Properties predicted by machine learning for known or invented materials (not first-principles results)

We ran ML-r2SCAN+rVV10 on La$_8$Si$_4$Te$_3$S (Pm) and found that its formation energy is -1.42 eV/atom.
We ran ML-DFT (r2SCAN) on SnInSb (P3m1) and found that its formation energy is -0.02 eV/atom.